Values estimated by a neural network for possibly hypothetical materials:

When the Al$_{0.5}$Ga$_{0.5}$As$_{0.3125}$P$_{0.6875}$/Al$_{0.375}$Ga$_{0.625}$As$_{0.25}$P$_{0.75}$ heterojunction (substrate: GaAs(001)) is calculated with ML-HSE06 + SOC (remark: this method failed a lab check), the hole barrier from the first layer into the second is -0.06 eV.
We ran ML-r²SCAN+rVV10 on Cs3Y11Te18 [Cccm] and found that its mean electron mass is 0.57 electron masses.
We ran ML-r²SCAN+rVV10 on bilayer Hf$_{5}$P$_{2}$Se$_{4}$ (remark: this method failed a lab check) and found that its work of separation is 0.386 J/m².
When P63mc AlN(10-10) on P-6m2 WC(10-10), fit 3 is calculated with ML-r²SCAN+rVV10 (remark: this method failed a lab check), the work of separation is 2.33 J/m².
We ran ML-r2SCAN meta-GGA on orthorhombic CrTb$_{3}$Se$_{6}$ [Pnnm, #58] and found that its mean electron mass is 0.43 electron masses.
We ran ML-r²SCAN+rVV10 with HSE06 band edges on Pm-3n Nb3Pt(110) on R-3m RbTmS2(10-14) (remark: this method failed a lab check; 4f levels left out) and found that its electron barrier is 0.55 eV.
We ran ML-r2SCAN meta-GGA on Yb2GeS [P4/mmm] and found that its plasma frequency is 3.00 eV.
We ran ML-r2SCAN meta-GGA on glassy Al$_{15}$Ni$_{66}$Pt$_{19}$ (remark: a learned potential made the glass) and found that its density is 11.08 g/cm³.
We ran ML-r²SCAN+rVV10 on hexagonal Co(0001) deposited on Ba$_{3}$MgNb$_{2}$O$_{9}$(10-12), lattice match 3 (remark: this method failed a lab check) and found that its work of separation is 1.30 J/m².
We ran ML-r2SCAN meta-GGA on Nb4N5 on InAlAs2(001) and found that its interface energy is 1.44 J/m².
We ran ML-r2SCAN meta-GGA on triclinic Al$_{3}$Tl$_{3}$Si$_{4}$Sn$_{2}$F$_{18}$ [P1, #1] and found that its mean electron mass is 1.13 electron masses.
When Cu$_{3}$Au(111) on MoN(10−10) is calculated with ML-r²SCAN+rVV10 (remark: this method failed a lab check), the work of separation is 2.08 J/m².
We ran ML-r²SCAN and HSE06 on RbBi(CO3)2 [P-1] and found that its electronic permittivity is 2.96.
We ran ML-r²SCAN+rVV10 on Im-3m W(110) on I4/mcm W5Si3(110) (remark: this method failed a lab check) and found that its work of separation is 5.57 J/m².
We ran ML-r²SCAN+rVV10 with HSE06 band edges on the LiCl(100)/SnO$_{2}$(101) interface, lattice match 2 and found that its valence offset (film less substrate) is 0.16 eV.
We ran ML-r²SCAN+rVV10 on orthorhombic CoH$_{16}$C$_{3}$Se$_{9}$N$_{2}$O$_{8}$ [Imm2, #44] and found that its estimated band gap is 1.36 eV.
When NiAl(110) on BeAl$_{2}$O$_{4}$(101) is calculated with ML-r²SCAN+rVV10 (remark: this method failed a lab check), the work of separation is 1.29 J/m².
We ran ML-r2SCAN meta-GGA on rhombohedral Ba$_{7}$CaCo$_{3}$Si$_{8}$Rh [R3m, #160] and found that its estimated band gap is 0.00 eV.
We ran ML-r2SCAN meta-GGA on triclinic LiTaO$_{8}$Br$_{2}$ [P-1, #2] and found that its hole mass is 6.3 m_e.
We ran ML-r2SCAN meta-GGA on LuWO4Br [P-1] and found that its electronic permittivity is 3.59.
When a neutral iridium vacancy in monoclinic IrZnSrO$_{5}$ [C2/c, #15] (Ir-rich conditions) is calculated with ML-r2SCAN meta-GGA, the defect formation energy is 7.00 eV.
We ran ML-r2SCAN meta-GGA on Y3Mg5Au5O2 [F-43m] and found that its resistivity at 300 K is 54 μΩ cm.
When rhombohedral UBeCsSe$_{3}$ [R-3m, #166] is calculated with ML-r²SCAN+rVV10, the shear modulus is 16.5 GPa.
We ran ML-r²SCAN+rVV10 on orthorhombic TlNaCs$_{2}$Sb$_{2}$ [Ibam, #72] and found that its energy of formation is -0.54 eV per atom.